Surrogate-model predictions

According to ML-estimated r²SCAN+rVV10, P4/nmm Ta2Se(001) on Pbcn V2C(110) has an interface separation energy of 2.23 J/m². According to ML-estimated r²SCAN+rVV10, tetragonal Mn₂Au (001)/cubic LiTl (111) has an interface separation energy of 1.99 J/m². According to ML-estimated r²SCAN+rVV10, cubic Ta (100)/monoclinic As₂Te₃ (100) (remark: this method failed a lab check: work of separation) has an interface separation energy of 3.63 J/m². According to ML-estimated r²SCAN+rVV10, orthorhombic Cu₃Al (001)/orthorhombic TcP₃ (100) (remark: this method failed a lab check: work of separation) has an interface separation energy of 2.19 J/m². At the ML-estimated r²SCAN+rVV10 level, cubic Au (110)/hexagonal SrAg₅ (0001) shows an interface separation energy of 2.37 J/m². At the ML-estimated r²SCAN+rVV10 level, cubic Al (100)/cubic YNi₂ (111) shows an interface separation energy of 3.54 J/m². According to ML-estimated r²SCAN+rVV10, Cmcm HfGe2(021) on Cc Ga2Se3(010) (remark: this method failed a lab check: work of separation) has an interface separation energy of 0.72 J/m². According to ML-estimated r²SCAN+rVV10, cubic YNi₂ (111)/cubic ZrCoBi (100) (remark: this method failed a lab check: work of separation) has an interface separation energy of 2.63 J/m². At the ML-estimated r²SCAN+rVV10 level, tetragonal WSi₂ (110)/cubic AlP (100) (remark: this method failed a lab check: work of separation) shows an interface separation energy of 2.01 J/m². At the ML-estimated r²SCAN+rVV10 level, cubic RbI (100)/cubic Th₃P₄ (110) shows an interface separation energy of 0.34 J/m². At the ML-estimated r²SCAN+rVV10 level, Pmc21 AlGaN2(010) [wurtzite (10-10)] on R-3m B6As(01-12) shows an interface separation energy of 2.98 J/m². According to ML-estimated r²SCAN+rVV10, Rh (001) on a MoO₂ (010) substrate (remark: this method has passed no lab check, and failed one on pairs that react) has a work of interfacial separation per unit area of 2.32 J/m².